Neural-network predictions for real and hypothetical materials (not simulated directly).

NbIr3 (Pm-3m), neutral Nb vacancy, niobium-rich environment; ML-DFT (r2SCAN); formation energy E_f: 4.73 eV